Rough figures, taken from calculations and perturbed at random

wurtzite GaN (space group P63mc), Be on Ga's site next to Ca on Ga's site by approximate HSE06 (remark: the host may rearrange around Be_Ga–Ca_Ga(+1)) -> trap level Et − Ev (+/0) 1.07 eV
monoclinic hafnia, Lu_Hf-In_Hf associate by approximate HSE06 (remark: the host may rearrange around In_Hf–Lu_Hf(0)) -> trap level Et − Ev (0/2-) 1.35 eV